compound & symmetry & case & method & remark & result \\
\hline
Rh$_4$Ge$_3$SiTe$_4$ & R3, #146 & - & ML-r2SCAN+rVV10 & - & predicted bandgap energy 0.39 eV \\
Tb$_2$Mg intermetallic & I4/mmm, #139 & (101) facet & ML-r2SCAN & - & surface energy per unit area 1.07 J/m² \\
amorphous Hf0.9Ca0.1O1.38N0.35 on SiGe & - & - & ML-r2SCAN with hybrid band edges & a learned potential made the glass; this method failed a lab check & ΔE$_c$ (insulator minus the semiconductor) 1.71 eV \\
lead-tin yellow type I (Pb$_2$SnO$_4$) & P4$_2$/mbc, #135 & 300 K & ML-r2SCAN & - & lattice thermal conductivity without isotope scattering 3.4 W/m·K \\